{"formula": "SnZrO₃", "sg": "Pm-3m, #221", "xc": "ML-r2SCANh", "remark": "without LO-TO splitting", "highest phonon wavenumber at q = 0 (without LO–TO splitting) [cm-1]": 501}
{"formula": "lutetium orthoniobate (LuNbO₄)", "sg": "P3m1, #156", "case": "pair of Lu_Nb and Nb_Lu antisite defects, charge: 0", "xc": "ML-r²SCAN", "formation energy of a pair of neighbouring anti-site defects [eV]": 1.77}
{"formula": "Ir(111)/1L-ZrNCl", "xc": "ML-r2SCAN+rVV10 with HSE06 band edges", "remark": "this method failed a lab check", "Φ_Bn [eV]": 0.53}
{"formula": "Cu₂VSi₄", "sg": "P-1, #2", "xc": "ML-r²SCAN", "bulk modulus [GPa]": 140}
{"formula": "K₃Mn₅Tl₂S₁₀", "sg": "Cm, #8", "xc": "ML-r2SCAN+rVV10", "predicted band-gap energy [eV]": 0.42}
{"formula": "amorphous As25Te20In46Se9", "xc": "ML-r2SCAN+rVV10", "remark": "a learned potential made the glass", "E_form [eV atom⁻¹]": -0.24}
{"formula": "amorphous SiO2/HfO2 with an oxide layer of 50% Na and 50% Ta", "xc": "ML-r²SCAN", "remark": "a learned potential made the glass; this method failed a lab check; the HfO2 is largely crystalline", "Vth change [V]": -0.982}
{"formula": "glassy zirconium silicon boron oxynitride (Si/(Zr+Si+B) = 0.32, B/(Zr+Si+B) = 0.04, N/(N+O) = 0.5)", "xc": "ML-r²SCAN", "remark": "a learned potential made the glass", "static dielectric constant": 20.5}
{"formula": "Cd(0001) on a rhombohedral trifluoride-structured AlF₃(11−20) substrate", "xc": "ML-r2SCAN+rVV10 with HSE06 band edges", "Φ_Bn [eV]": 1.11}
{"formula": "(0 1 0) MgSi₂O₅ surface", "sg": "Pbcn, #60", "xc": "ML-r2SCAN+U", "specific surface energy [J m⁻²]": 1.09}
{"formula": "amorphous Al65Y19B16 oxynitride with 16% N", "xc": "ML-r2SCAN+rVV10", "remark": "a learned potential made the glass", "modulus of elasticity [GPa]": 131}
{"formula": "LiLaNdO₃", "sg": "P2/m, #10", "xc": "ML-HSE06", "remark": "4f levels left out", "predicted band-gap energy [eV]": 0.00}
{"formula": "Cs₅Th₄Mn₁₂Si₈B₄", "sg": "Cmmm, #65", "xc": "ML-r2SCAN+rVV10", "formation energy from the elements [eV atom⁻¹]": -0.30}
{"formula": "Cs2ZrN2", "sg": "Ibam", "case": "(010) surface", "xc": "ML-r²SCAN", "specific surface energy [J m⁻²]": 0.16}
{"formula": "C₁₅H₂₀O₂", "sg": "Cc, #9", "xc": "ML-HSE06", "high-frequency dielectric constant ε_∞": 2.60}
{"formula": "Mn4GaAl5", "sg": "P4/nmm", "xc": "ML-r²SCAN", "predicted band-gap energy [eV]": 0.00}
{"formula": "(0 1 0) B₂As₄O₉ surface", "sg": "P-1, #2", "xc": "ML-PBEsol", "ionization potential [eV]": 6.49}
{"formula": "TcSc deposited on a-ZrO₂", "xc": "ML-r²SCAN", "remark": "a learned potential made the glass", "ideal work of separation with unrelaxed surfaces [J m⁻²]": 4.32}
{"formula": "H₂₉C₂₂N₃O₉", "sg": "Cmc2₁, #36", "xc": "ML-r2SCAN+rVV10", "hole effective mass m_h* [m_e]": 12.1}
{"formula": "CuAg₂Rh₃S₁₂", "sg": "P2/m, #10", "xc": "ML-r2SCAN+rVV10", "bulk modulus [GPa]": 96}
{"formula": "Y₆ZrSnPtO₁₆", "sg": "P-1, #2", "case": "neutral v_Zr defect, Zr-rich", "xc": "ML-r²SCAN", "E_form [eV]": 13.52}
{"formula": "(0 1 0) CuCdBO₃ surface", "sg": "Cc, #9", "xc": "ML-r2SCAN+rVV10", "ionization potential [eV]": 4.67}
{"formula": "LiGa(110) (Fd-3m)/CaO₂H₂(0001) (P-3m1)", "xc": "ML-r2SCAN+rVV10 with HSE06 band edges", "remark": "this method failed a lab check", "Φ_Bn [eV]": 2.64}
{"formula": "Ni₁₃Zr₃", "sg": "I4/mmm, #139", "xc": "ML-r²SCAN", "predicted band-gap energy [eV]": 0.00}
{"formula": "glassy Si₀.₅₄Hf₀.₄₆Ox", "xc": "ML-r2SCAN+rVV10", "remark": "a learned potential made the glass", "modulus of elasticity [GPa]": 86}
{"formula": "amorphous Sb32Sn14Se54", "xc": "ML-r2SCAN with HSE06's shift", "remark": "a learned potential made the glass; this method failed a lab check", "predicted Tauc band gap [eV]": 0.96}
{"formula": "Ho₂Zr₂V₃CrIr", "sg": "P4/mmm, #123", "xc": "ML-r²SCAN", "bulk modulus [GPa]": 92}
{"formula": "TePr2MnS5", "sg": "I4/mcm", "case": "(101) surface, from the bulk band edges", "xc": "ML-HSE06", "remark": "4f levels left out", "ionization potential [eV]": 5.64}
{"formula": "Fe(110) on an orthorhombic perovskite-structured SrHfO₃(001) substrate", "xc": "ML-r2SCAN+rVV10 with HSE06 band edges", "Φ_Bn [eV]": 1.64}
{"formula": "glassy Al₀.₇₆N₀.₂₄ (2.463 g/cc)", "xc": "ML-r2SCAN+rVV10", "remark": "a learned potential made the glass", "E_form [eV atom⁻¹]": -0.44}
{"formula": "AlₓGa₁₋ₓAs (x = 0.9375)/In₀.₃₁₂₅Ga₀.₆₈₇₅As₀.₉₃₇₅P₀.₀₆₂₅ heterostructure, coherently strained to (001)-oriented GaAs", "xc": "ML-HSE06 + spin-orbit coupling", "remark": "this method failed a lab check", "ΔE_v (first layer relative to the second layer) [eV]": -0.64}
{"formula": "CaTiO₃/YAlO₃ heterostructure, coherently strained to (001)-oriented LaAlO₃", "xc": "an ML model of a dielectric-dependent hybrid + spin-orbit coupling", "remark": "this method failed a lab check", "ΔE_c (second layer relative to the first layer) [eV]": 3.02}